Properties predicted by machine learning (not first-principles results)

formula; symmetry; case; method; remark; result
Ba₂In₂O₅ (100) (Ima2) on top of SrCO₃ (101) (Pnma); -; -; ML-r2SCAN+rVV10 with HSE06 band edges; -; VBM of Ba₂In₂O₅ relative to SrCO₃ 2.30 eV
a-Ge₇As₄₈Te₄₅ (at.%); -; -; ML-r2SCAN+rVV10; a learned potential made the glass; Young modulus 21.2 GPa
Br₃NbTe; P2/c; -; ML-r2SCAN+rVV10; -; m_h 1.74 m0
single-layer PtTe₂ on a RhTe₂ electrode; -; -; ML-r2SCAN+rVV10 with HSE06 band edges; this method failed a lab check; Schottky barrier Φ_n 0.74 eV
Pbcn W2C(010) on P42/mnm FeF2(110), fit 3; -; -; ML-r2SCAN+rVV10 with HSE06 band edges; this method failed a lab check; Schottky barrier Φ_n 2.29 eV
NiO₃Zn₂ (001); Pmmn; -; ML-r2SCAN; -; ionization energy 4.59 eV
Bi₅O₂S₅; C2/m; -; ML-HSE06; -; predicted bandgap energy 0.00 eV
ClSbSe₂Sr (110); Cmcm; from the bulk band edges; ML-HSE06; -; ionization energy 5.42 eV
CuF₆Zn; R3m; -; ML-r2SCAN; -; predicted bandgap energy 0.00 eV
HInMgOS₃Zn; P3̄m1; -; ML-HSEsol; -; formation energy from the elements -1.15 eV per atom
P-3m1 ThCu2P2(10-11) on P63mc GaN(11-20); -; -; ML-r2SCAN+rVV10; this method failed a lab check; work of separation per unit area 1.35 J/m2
a-Sb₉Te₄₇S₄₄ (at.%); -; -; ML-r2SCAN+rVV10; a learned potential made the glass; formation energy 0.07 eV per atom
PdCoO₂ (0001) (R3̄m)/LaNbO₄ (010) (C2/c) interface; -; -; ML-r2SCAN+rVV10; this method failed a lab check; work of separation per unit area 1.89 J/m2
GaN (110) (F4̄3m) on top of MgSe (100) (Fm3̄m); -; -; ML-r2SCAN+rVV10 with HSE06 band edges; -; VBM of GaN relative to MgSe -0.84 eV
HfNb₂Ta₂Te₂Zr; P4/mmm; -; ML-r2SCAN; -; formation energy from the elements -0.35 eV per atom
Fe₅Mn₅Nd₆O₃₀Y₄; P2₁/c; -; ML-r2SCAN+U; -; formation energy from the elements -2.90 eV per atom